Source of all values: a machine-learned model estimating the named method's output, not calculations or measurements. Some random noise has been added.

The value we adopt for the estimated r2SCAN meta-GGA best-site segregation energy (interface minus semiconductor interior) of substitutional Mg at the CuAl$_2$/Si(100) interface (remark: an idealized interface) is about -3.01 eV.
Evaluating the dopant segregation energy for an interstitial B atom at the interface between Cr$_3$Si and Si(110) (remark: an idealized interface) with estimated r2SCAN meta-GGA gives -3.6 eV.
Question: For a single H interstitial at the alpha-FeSi$_2$/SiGe(100) interface (remark: an idealized interface), what is the best-site segregation energy in estimated r2SCAN meta-GGA? Answer: -1.47 eV.
According to estimated r2SCAN meta-GGA, the dopant segregation energy (best interface site relative to the semiconductor interior, negative if the interface is preferred) for a single Te atom replacing Si at the Si(110) face beneath a layer of RhSi (remark: an idealized interface) equals -1.93 eV.
The short answer is that the estimated r2SCAN meta-GGA solute segregation energy (energy with the dopant at its preferred interface site less that with it in the semiconductor) for a single Se atom replacing Si at the junction of Yb$_3$Ge$_5$ (AlB2 type with ordered vacancies) and Si(111) (remark: an idealized interface) is -1.6 eV.
Property: bulk-to-interface transfer energy (dopant energy at the best interface site minus that in the semiconductor); system: Sn at a site normally held by Si at the interface between ZrSi$_2$ (C49) and Si(110) (remark: an idealized interface); estimated r2SCAN meta-GGA value: -0.7 eV.
Within estimated r2SCAN meta-GGA, the interface segregation energy for an interstitial Ag atom located at the Ge(100)/TiPt$_3$ boundary (remark: an idealized interface) comes to -1.3 eV.
Method: estimated r2SCAN meta-GGA; property: bulk-to-interface transfer energy (dopant energy at the best interface site minus that in the semiconductor); structure: the B_i defect at the SiGe(100) face beneath a layer of amorphous Ti$_{0.6}$Zn$_{0.4}$O$_{1.6}$ (remark: an idealized interface; a learned potential made the glass); value: -4.54 eV.
This section concerns an extra N atom between lattice sites placed at the NbSi$_2$ (CrSi2 type)-on-Ge(110) interface (remark: an idealized interface), whose interface segregation energy (lowest-energy interface site minus semiconductor bulk site) in estimated r2SCAN meta-GGA is about -2.7 eV.
For a system consisting of B at a site normally held by Si at the Si(111) face beneath a layer of TaNi$_2$ (relaxed from COD 1522278) (remark: an idealized interface), the estimated r2SCAN meta-GGA segregation energy per atom (most stable interface position minus a position inside the semiconductor) is -0.4 eV.
According to estimated r2SCAN meta-GGA, the segregation energy (dopant energy at the best interface site minus that inside the semiconductor) for a substitutional Mg atom at the Nb$_3$Rh/Si(110) interface (remark: an idealized interface) equals -3.5 eV.
At the estimated r2SCAN meta-GGA level, the interface segregation energy (referenced to the dopant inside the semiconductor, negative if the best interface site attracts it) for P on a host lattice site at the interface of Yb$_3$Ge$_5$ on Ge(111) (remark: an idealized interface) is -1.0 eV.
The estimated r2SCAN meta-GGA prediction for the best-site segregation energy of substitutional N on the Si site at the Si(110) face beneath a layer of Cu$_3$Se$_2$ (remark: an idealized interface) is -2.89 eV.
The estimated r2SCAN meta-GGA value of the interface segregation energy (lowest-energy interface site minus semiconductor bulk site) for an interface between Ni$_2$Si (Co2Si type) and Ge(111) containing P on the Ge sublattice (remark: an idealized interface) is -1.3 eV.
With exchange and correlation described by estimated r2SCAN meta-GGA, the dopant segregation energy (best interface site relative to the semiconductor interior, negative if the interface is preferred) for the Zn_Si substitutional defect in the interfacial region of CuSe$_2$ (relaxed from COD 4105298)/Si(100) (remark: an idealized interface) is about -1.8 eV.
At the estimated r2SCAN meta-GGA level, the dopant segregation energy (best interface site relative to the semiconductor interior, negative if the interface is preferred) for one Ga atom in place of a host Si atom where ZrSi (FeB type) meets Si(110) (remark: an idealized interface) is -1.07 eV.
Using estimated r2SCAN meta-GGA, we find that the segregation energy (best interface site versus semiconductor bulk, negative values favour pile-up) for a single Zr interstitial in the interfacial region of TaRh$_3$/Si(100) (remark: an idealized interface) is about -2.7 eV.
